Rough figures, taken from calculations and perturbed at random

approximate HSE06 hybrid DFT run on ferroelectric orthorhombic hafnium oxide, Sr(Hf)–V(O) center finished: complex binding energy for neutral defects (positive = bound) = 7.03 eV
approximate HSE06 hybrid DFT run on α-Al2O3 (R-3c), F on O's site next to a vacancy of O finished: complex binding energy for neutral defects (positive = bound) = 1.72 eV